Machine-learning estimates, not calculations

ML-estimated r2SCAN+rVV10 gives a trigonal IrGe$_4$(0001)/cubic CoSi(111) stack a work of separation W$_{sep}$ of 3.8 J/m2.

ML-estimated r2SCAN+rVV10 predicts that a hexagonal Sc$_5$Si$_3$(0001)/zinc-blende BeTe(111)A stack (remark: this method failed a lab check: work of separation) has a work of separation W$_{sep}$ of 2.3 J/m2.

ML-estimated r2SCAN+rVV10 gives an orthorhombic Fe$_3$Al$_2$Si$_4$(010)/rock-salt InTe(110) stack a work of separation W$_{sep}$ of 1.6 J/m2.

ML-estimated r2SCAN+rVV10 gives P63/mmc CuS(0001) on Fm-3m Ir(111) a work of separation W$_{sep}$ of 2.4 J/m2.

ML-estimated r2SCAN+rVV10 gives a cubic ScF$_3$(110)/orthorhombic Ba$_2$ZnAs$_2$(010) stack a work of separation W$_{sep}$ of 0.5 J/m2.

ML-estimated r2SCAN+rVV10 gives a delafossite PtCoO$_2$(01-12)/tetragonal Ba$_2$ZrO$_4$(001) stack (remark: this method failed a lab check: work of separation) a work of separation W$_{sep}$ of 0.8 J/m2.

ML-estimated r2SCAN+rVV10 gives a cubic Fe(110)/tetragonal Ba$_2$ZrO$_4$(001) stack (remark: this method failed a lab check: work of separation) a work of separation W$_{sep}$ of 0.6 J/m2.

ML-estimated r2SCAN+rVV10 predicts that a cubic NiAl(110)/trigonal Ta$_2$C(01-11) stack has a work of separation W$_{sep}$ of 3.3 J/m2.

ML-estimated r2SCAN+rVV10 gives an orthorhombic PdSi(101)/tetragonal WSi$_2$(001) stack a work of separation W$_{sep}$ of 2.7 J/m2.

ML-estimated r2SCAN+rVV10 predicts that Sb(0001) on a NaF(001) substrate (remark: this method failed a lab check: a work of adhesion's change between two substrates) has a work of separation W$_{sep}$ of 0.2 J/m2.

ML-estimated r2SCAN+rVV10 gives P63/mmc Cd(0001) on Fm-3m Au(111) a work of separation W$_{sep}$ of 1.8 J/m2.

ML-estimated r2SCAN+rVV10 predicts that Im-3m Ta(100) on Pnma CaSc2O4(100) (remark: this method failed a lab check: work of separation) has a work of separation W$_{sep}$ of 1.6 J/m2.

ML-estimated r2SCAN+rVV10 predicts that a tetragonal InBi(102)/rhombohedral MoS$_2$(0001) stack (remark: this method failed a lab check: work of separation) has a work of separation W$_{sep}$ of 0.3 J/m2.

ML-estimated r2SCAN+rVV10 gives an orthorhombic TiGe$_2$(111)/fcc Pd(111) stack a work of separation W$_{sep}$ of 3.3 J/m2.

ML-estimated r2SCAN+rVV10 predicts that R3m CsGeI3(11-20) on Pnnm OsP2(101) has a work of separation W$_{sep}$ of 0.5 J/m2.

ML-estimated r2SCAN+rVV10 gives a bcc K(100)/cubic RuSi(100) stack (remark: this method failed a lab check: work of separation) a work of separation W$_{sep}$ of 1.2 J/m2.

ML-estimated r2SCAN+rVV10 gives Fm-3m NaF(100) on Fm-3m RbF(100) a work of separation W$_{sep}$ of 0.3 J/m2.

ML-estimated r2SCAN+rVV10 gives a hexagonal Cd(10-11)/rhombohedral HgIn(01-12) stack a work of separation W$_{sep}$ of 1.1 J/m2.

ML-estimated r2SCAN+rVV10 predicts that I-4 BAsO4(100) on P21/c Ag2SiS3(001) has a work of separation W$_{sep}$ of 0.3 J/m2.

ML-estimated r2SCAN+rVV10 predicts that an orthorhombic SiSe$_2$(010)/cubic KCl(110) stack has a work of separation W$_{sep}$ of 0.2 J/m2.

ML-estimated r2SCAN+rVV10 predicts that a body-centered tetragonal In(001)/tetragonal AgYTe$_2$(100) stack (remark: this method failed a lab check: work of separation) has a work of separation W$_{sep}$ of 0.5 J/m2.

ML-estimated r2SCAN+rVV10 predicts that a L12 ScRh$_3$(111)/fcc Ac(100) stack has a work of separation W$_{sep}$ of 3.1 J/m2.

ML-estimated r2SCAN+rVV10 predicts that a tetragonal TiAl(001)/cubic CsCl(110) stack (remark: this method failed a lab check: work of separation) has a work of separation W$_{sep}$ of 0.5 J/m2.

ML-estimated r2SCAN+rVV10 gives a tetragonal Nb$_4$O$_5$(100)/cubic HoTl(110) stack a work of separation W$_{sep}$ of 3 J/m2.

ML-estimated r2SCAN+rVV10 predicts that a fcc Pt(111)/half-Heusler NdPdBi(110) stack (remark: this method failed a lab check: work of separation) has a work of separation W$_{sep}$ of 3 J/m2.

ML-estimated r2SCAN+rVV10 gives a hexagonal NbN(10-10)/orthorhombic VB(010) stack a work of separation W$_{sep}$ of 5.4 J/m2.

ML-estimated r2SCAN+rVV10 predicts that an orthorhombic LaYO$_3$(110)/hexagonal AlN(10-10) stack has a work of separation W$_{sep}$ of 2 J/m2.

ML-estimated r2SCAN+rVV10 gives a bcc Cr(100)/cubic ScPt$_3$(110) stack a work of separation W$_{sep}$ of 4.9 J/m2.

ML-estimated r2SCAN+rVV10 predicts that Ni(001) on an InTaO$_4$(010) substrate (remark: this method failed a lab check: a work of adhesion's change between two substrates) has a work of separation W$_{sep}$ of 1.9 J/m2.

ML-estimated r2SCAN+rVV10 predicts that a cubic FeNi$_3$(100)/Chevrel-phase Mo$_3$Te$_4$(10-11) stack has a work of separation W$_{sep}$ of 2.1 J/m2.

ML-estimated r2SCAN+rVV10 gives Ta(110) on a Sn-terminated Zr$_2$SnC(0001) substrate (remark: this method has passed no lab check, and failed one on pairs that react) a work of separation W$_{sep}$ of 3.7 J/m2.

ML-estimated r2SCAN+rVV10 predicts that a cubic NaBr(100)/tetragonal SrMoO$_4$(001) stack has a work of separation W$_{sep}$ of 0.3 J/m2.